1. CdHf$_{4}$C$_{3}$ (cadmium hafnium carbide) (#194), (10$\bar{1}$1)-oriented surface: ML-r²SCAN surface energy 2.17 J m-2
2. Cu$_{14}$CdO$_{16}$ (copper cadmium oxide) (#2), (010)-oriented surface: ML-r2SCAN+U+rVV10 surface energy 1.13 J m-2
3. (10$\bar{1}$0) intermetallic AcNiSn surface (#189): ML-r²SCAN surface energy 0.98 J m-2
4. (211) intermetallic Ta$_{7}$WMo$_{16}$ surface (#139): ML-r²SCAN surface energy 3.37 J m-2
5. (100) NiZnSnIrSbO$_{8}$ surface (#4): ML-r²SCAN surface energy 0.89 J m-2
6. (201) intermetallic LaMg$_{11}$Ni surface (#12): ML-r²SCAN surface energy 0.87 J m-2
7. BaSr4ZnIn2Fe2 (C2/m), (11-2) surface: ML-r²SCAN surface energy 0.51 J m-2
8. RbS4In6 (P-6m2), (20-21) surface: ML-r²SCAN surface energy 0.29 J m-2
9. ScCo$_{2}$ZnGe$_{2}$ (scandium cobalt zinc germanide) (#164), (10$\bar{1}$2)-oriented surface: ML-r²SCAN surface energy 1.29 J m-2
10. (100) intermetallic Y$_{6}$Cu$_{2}$In surface (#51): ML-r²SCAN surface energy 1.18 J m-2
11. Sm$_{3}$GaO$_{6}$ (samarium gallium oxide) (#58), (010)-oriented surface: ML-r²SCAN surface energy 1.34 J m-2
12. (010) ordered AlAs$_{0.5}$P$_{0.5}$ surface (#26): ML-r2SCAN+rVV10 surface energy 0.93 J m-2
13. Th3Ni2O7 (Cmcm), (201) surface: ML-r²SCAN surface energy 1.09 J m-2
14. SrIn4 (I4/mmm), (101) surface: ML-r²SCAN surface energy 0.56 J m-2
15. GaTi$_{4}$Se$_{8}$ (gallium titanium selenide) (#194), (0001)-oriented surface: ML-r2SCAN+rVV10 surface energy 0.15 J m-2
16. (010) LaAuTeS surface (#57): ML-r2SCAN+rVV10 surface energy 0.63 J m-2
17. (001) intermetallic Ti$_{7}$Ni$_{8}$Al$_{5}$ surface (#123): ML-r²SCAN surface energy 2.13 J m-2
18. Ca$_{2}$BiI (calcium bismuth iodide) (#166), (0001)-oriented surface: ML-r²SCAN surface energy 0.29 J m-2
19. (001) Tl$_{2}$CdGeS$_{4}$ surface (#121): ML-r²SCAN surface energy 0.19 J m-2
20. Ti4SnC2 (R-3m), (21-31) surface: ML-r²SCAN surface energy 1.86 J m-2
21. (11$\bar{2}$0) ordered Sc$_{0.25}$In$_{0.75}$N surface (#186): ML-r²SCAN surface energy 1.51 J m-2
22. La2RhPd3P4 (P-4m2), (001) surface: ML-r²SCAN surface energy 1.18 J m-2
23. (100) C$_{36}$H$_{30}$N$_{4}$ surface (#2): ML-r2SCAN+rVV10 surface energy 0.11 J m-2
24. Li2Ta2Mo3Ge2N10 (R3m), (0001) surface: ML-GGA-PBEsol surface energy 0.09 J m-2